Surrogate-model predictions

formula  space group  case  method  result
tetragonal ZrO2  -  vanadium diffusing interstitially, neutral charge state  estimated r2SCAN  migration barrier 1.88 eV
rhombohedral YOF  -  interstitially diffusing Sn with charge +4  ML-estimated HSE06  migration enthalpy 2.6 eV
HfO2  Pca21  Re interstitial in charge state +2, polar orthorhombic  ML-predicted r2SCAN  long-range migration barrier 2.71 eV
cubic BN  -  interstitial Cr carrying total charge 0  ML-predicted r2SCAN  kinetic barrier to long-range diffusion 2.08 eV
4H-SiC  -  -2 state of substitutional Sr on the C sublattice diffusing with a C vacancy  ML-r2SCAN  diffusion barrier 4.67 eV
Y2O3  Ia-3  Se_O–V_O complex [-2], bixbyite  ML-estimated r2SCAN  diffusion barrier 3.19 eV